| Crystal | Space group | Method | Predicted band gap [eV] |
|---|---|---|---|
| Hf<sub>2</sub>Ta<sub>5</sub>V<sub>2</sub>C<sub>6</sub> | I4, #79 | ML-r²SCAN | 0.00 |